an amorphous SiO₂–HfO₂ dielectric stack incorporating a layer of Y–Ga–O with cation fractions of 75% Y and 25% Ga was studied in ML-DFT (r2SCAN) (remark: a learned potential made the glass; this method failed a lab check; the HfO2 is largely crystalline), where its threshold-voltage change (ΔV_TH) equals -0.29 V.
an amorphous SiO₂–HfO₂ dielectric stack incorporating a layer of Tb–Sc–O with cation fractions of 75% Tb and 25% Sc was studied in ML-DFT (r2SCAN) (remark: a learned potential made the glass; this method failed a lab check; the HfO2 is largely crystalline), where its threshold-voltage change (ΔV_TH) equals -0.36 V.
Within ML-DFT (r2SCAN), an amorphous SiO₂–HfO₂ dielectric stack incorporating a layer of Be–Ti–O with cation fractions of 75% Be and 25% Ti (remark: a learned potential made the glass; this method failed a lab check; the HfO2 is largely crystalline) is found to have a threshold-voltage change (ΔV_TH) of 0.12 V.
an amorphous SiO₂–HfO₂ dielectric stack incorporating a layer of Tc–Sc–O with cation fractions of 75% Tc and 25% Sc was studied in ML-DFT (r2SCAN) (remark: a learned potential made the glass; this method failed a lab check; the HfO2 is largely crystalline), where its threshold-voltage change (ΔV_TH) equals -0.19 V.
amorphous SiO2/HfO2 with an oxide layer of 50% Dy and 50% V was studied in ML-DFT (r2SCAN) (remark: a learned potential made the glass; this method failed a lab check; the HfO2 is largely crystalline), where its threshold-voltage change (ΔV_TH) equals -0.22 V.
Within ML-DFT (r2SCAN), an amorphous SiO₂–HfO₂ dielectric stack incorporating a layer of Sn–Ba–O with cation fractions of 75% Sn and 25% Ba (remark: a learned potential made the glass; this method failed a lab check; the HfO2 is largely crystalline) is found to have a threshold-voltage change (ΔV_TH) of -0.44 V.
Within ML-DFT (r2SCAN), an amorphous SiO₂–HfO₂ dielectric stack incorporating a layer of Ce–Ge–O with cation fractions of 50% Ce and 50% Ge (remark: a learned potential made the glass; this method failed a lab check; the HfO2 is largely crystalline) is found to have a threshold-voltage change (ΔV_TH) of -0.40 V.
an amorphous SiO₂–HfO₂ dielectric stack incorporating a layer of Sm–Be–O with cation fractions of 75% Sm and 25% Be was studied in ML-DFT (r2SCAN) (remark: a learned potential made the glass; this method failed a lab check; the HfO2 is largely crystalline), where its threshold-voltage change (ΔV_TH) equals -0.40 V.
Within ML-DFT (r2SCAN), amorphous SiO2/HfO2 with an oxide layer of 75% Ta and 25% Al (remark: a learned potential made the glass; this method failed a lab check; the HfO2 is largely crystalline) is found to have a threshold-voltage change (ΔV_TH) of -0.03 V.
Within ML-DFT (r2SCAN), an amorphous SiO₂–HfO₂ dielectric stack incorporating a layer of Cs–Sr–O with cation fractions of 50% Cs and 50% Sr (remark: a learned potential made the glass; this method failed a lab check; the HfO2 is largely crystalline) is found to have a threshold-voltage change (ΔV_TH) of -1.79 V.
Within ML-DFT (r2SCAN), an amorphous SiO₂–HfO₂ dielectric stack whose tungsten oxide interlayer contains 3.6×10¹⁴ cations per square centimetre (remark: a learned potential made the glass; this method failed a lab check; the HfO2 is largely crystalline) is found to have a threshold-voltage change (ΔV_TH) of -0.22 V.
Within ML-DFT (r2SCAN), an amorphous SiO₂–HfO₂ dielectric stack incorporating a layer of Al–Ac–O with cation fractions of 75% Al and 25% Ac (remark: a learned potential made the glass; this method failed a lab check; the HfO2 is largely crystalline) is found to have a threshold-voltage change (ΔV_TH) of -0.14 V.
an amorphous SiO₂–HfO₂ dielectric stack incorporating a layer of Mo–Pm–O with cation fractions of 75% Mo and 25% Pm was studied in ML-DFT (r2SCAN) (remark: a learned potential made the glass; this method failed a lab check; the HfO2 is largely crystalline), where its threshold-voltage change (ΔV_TH) equals -0.32 V.
Within ML-DFT (r2SCAN), the a-SiO₂/a-HfO₂ interface with Ag–V oxide interlayer (cation ratio 50:50, total cation dose 3.6×10¹⁴ cm⁻²) (remark: a learned potential made the glass; this method failed a lab check; the HfO2 is largely crystalline) is found to have a threshold-voltage change (ΔV_TH) of -0.62 V.
Within ML-DFT (r2SCAN), an amorphous SiO₂–HfO₂ dielectric stack incorporating a layer of Na–Pr–O with cation fractions of 75% Na and 25% Pr (remark: a learned potential made the glass; this method failed a lab check; the HfO2 is largely crystalline) is found to have a threshold-voltage change (ΔV_TH) of -1.39 V.
an amorphous SiO₂–HfO₂ dielectric stack incorporating a layer of Nb–Sn–O with cation fractions of 50% Nb and 50% Sn was studied in ML-DFT (r2SCAN) (remark: a learned potential made the glass; this method failed a lab check; the HfO2 is largely crystalline), where its threshold-voltage change (ΔV_TH) equals -0.16 V.
the a-SiO₂/a-HfO₂ interface with Ge–V oxide interlayer (cation ratio 50:50, total cation dose 3.6×10¹⁴ cm⁻²) was studied in ML-DFT (r2SCAN) (remark: a learned potential made the glass; this method failed a lab check; the HfO2 is largely crystalline), where its threshold-voltage change (ΔV_TH) equals -0.18 V.
Within ML-DFT (r2SCAN), amorphous SiO2/HfO2 with an oxide layer of 75% U and 25% Ta (remark: a learned potential made the glass; this method failed a lab check; the HfO2 is largely crystalline) is found to have a threshold-voltage change (ΔV_TH) of -0.26 V.
an amorphous SiO₂–HfO₂ dielectric stack incorporating a layer of Ac–Li–O with cation fractions of 75% Ac and 25% Li was studied in ML-DFT (r2SCAN) (remark: a learned potential made the glass; this method failed a lab check; the HfO2 is largely crystalline), where its threshold-voltage change (ΔV_TH) equals -0.70 V.
Within ML-DFT (r2SCAN), amorphous SiO2/HfO2 with an oxide layer of 75% Po and 25% Sr (remark: a learned potential made the glass; this method failed a lab check; the HfO2 is largely crystalline) is found to have a threshold-voltage change (ΔV_TH) of -0.94 V.
an amorphous SiO₂–HfO₂ dielectric stack incorporating a layer of Sm–Nb–O with cation fractions of 50% Sm and 50% Nb was studied in ML-DFT (r2SCAN) (remark: a learned potential made the glass; this method failed a lab check; the HfO2 is largely crystalline), where its threshold-voltage change (ΔV_TH) equals -0.26 V.
Within ML-DFT (r2SCAN), amorphous SiO2/HfO2 with an oxide layer of 75% Ce and 25% Na (remark: a learned potential made the glass; this method failed a lab check; the HfO2 is largely crystalline) is found to have a threshold-voltage change (ΔV_TH) of -0.71 V.
Within ML-DFT (r2SCAN), amorphous SiO2/HfO2 with an oxide layer of 50% Mg and 50% Sm (remark: a learned potential made the glass; this method failed a lab check; the HfO2 is largely crystalline) is found to have a threshold-voltage change (ΔV_TH) of -0.43 V.
an amorphous SiO₂–HfO₂ dielectric stack incorporating a layer of Cs–Ti–O with cation fractions of 75% Cs and 25% Ti was studied in ML-DFT (r2SCAN) (remark: a learned potential made the glass; this method failed a lab check; the HfO2 is largely crystalline), where its threshold-voltage change (ΔV_TH) equals -1.72 V.